Neural-network predictions for possibly hypothetical materials.

Task: estimate the ML-r²SCAN+rVV10 result for Y₄Te₃S₄ (space group C2/m, monoclinic).
Answer: enthalpy of formation -1.99 eV per atom

Task: estimate the ML-r²SCAN+rVV10 with HSE06 band edges result for orthorhombic K₂PtS₂(011) with a rhombohedral Bi(011̄5) overlayer, fit 2 (remark: this method failed a lab check).
Answer: Schottky barrier to the conduction band 1.48 eV

Task: estimate the ML-r²SCAN+rVV10 result for the orthorhombic CdP₂(100)/Sr₂SiO₄(100) (Pnma) interface (remark: this method failed a lab check).
Answer: separation work 0.76 J/m²

Q: What does ML-DFT-r2SCAN give for amorphous In₀.₈₈Zn₀.₀₇Sn₀.₀₅O₁.₄₉ (remark: a learned potential made the glass)?
A: The static relative permittivity εr is 15.9.

Task: estimate the ML-DFT-r2SCAN result for Cu₆WO₁₂ (space group R3̄, rhombohedral).
Answer: predicted bandgap 0.09 eV

Q: What does ML-r²SCAN+rVV10 give for CsHg₅Cl₁₁ (space group C2/m, monoclinic) (remark: without LO-TO splitting)?
A: The maximum zone-center phonon frequency (no LO-TO splitting) is 341 1/cm.

Q: What does ML-DFT-r2SCAN give for Nb4Cr3Ru (space group P1)?
A: The modulus of elasticity in shear is 76 GPa.

Task: estimate the ML-DFT-r2SCAN result for Gd₄Ta₃Ti₃BO₂₁ (space group Pnnm, orthorhombic).
Answer: electron effective mass 3.6 m₀

Q: What does ML-DFT-r2SCAN give for Cs₂Au₂AsBi₂ (space group I4/mmm, tetragonal)?
A: The predicted bandgap is 0.00 eV.

Q: What does ML-DFT-r2SCAN give for Mg₁₀GeBi₆ (space group P3̄1m, trigonal)?
A: The ħω_p is 2.04 eV.

Q: What does ML-DFT-r2SCAN give for Mn₅Ga₃C (space group P6₃/mcm, hexagonal)?
A: The predicted bandgap is 0.00 eV.

Q: What does ML-DFT-r2SCAN give for Y2PtAl6Se4 (space group R-3m)?
A: The ħω_p is 2.75 eV.

Q: What does ML-r²SCAN and r²SCAN+rVV10 give for MoOCl4 (space group I4)?
A: The static dielectric constant κ is 5.79.

Q: What does ML-DFT-r2SCAN give for the lanthanum–magnesium anti-site defect pair in La₃Mg₃Al₈In₄ (space group I4cm, tetragonal) (charge: 0)?
A: The total energy change on exchanging the positions of two nearby atoms is 1.23 eV.

Task: estimate the ML-r²SCAN+rVV10 result for amorphous Si₀.₄₈Ca₀.₃₂B₀.₁₂Y₀.₀₈O₁.₅₈ (remark: a learned potential made the glass).
Answer: Young's modulus E 69 GPa

Task: estimate the ML-r²SCAN+rVV10 result for Rb3AcU2Te6 (space group C2/m).
Answer: B0 28.3 GPa

Task: estimate the ML-r²SCAN+rVV10 with HSE06 band edges result for cubic Mg₃P₂(100) with an orthorhombic V₃B₄(001) overlayer (remark: this method failed a lab check).
Answer: Schottky barrier to the conduction band 0.48 eV

Q: What does ML-DFT-HSE06 give for Na incorporated on the Ca sublattice (NaCa) in Ca₃SnO (space group Pm3̄m, cubic) (remark: further charges may be stable)?
A: The (−1/0) charge transition level above the VBM is 0.00 eV.

Q: What does ML-r²SCAN+rVV10 give for BiScFeO₆ (space group Pnc2, orthorhombic)?
A: The predicted bandgap is 0.42 eV.

Task: estimate the ML-r²SCAN on a learned potential's paths result for O migration by the vacancy mechanism in ScO (space group Fm-3m) (path: the easiest).
Answer: migration barrier 2.56 eV

Task: estimate the ML model of a learned potential result for amorphous Si₀.₅₈Y₀.₃₅Ti₀.₀₇O₁.₈₂₅.
Answer: mass density 3.37 g/cm^3

Task: estimate the ML-DFT-r2SCAN result for amorphous SiO2/HfO2 with an oxide layer of 50% Mo and 50% Lu (remark: a learned potential made the glass; this method failed a lab check; the HfO2 is largely crystalline).
Answer: Vth shift -0.114 V

Task: estimate the ML-r²SCAN+rVV10 with HSE06 band edges result for Fm-3m CaF2(110) on P-3m1 CaZn2P2(10-11).
Answer: Ev(film) - Ev(substrate) -6.13 eV

Q: What does ML-DFT-r2SCAN give for K₈Al₃Zn₇Cd₄Ge₃As₁₇ (space group P1̄, triclinic)?
A: The ε∞ is 9.8.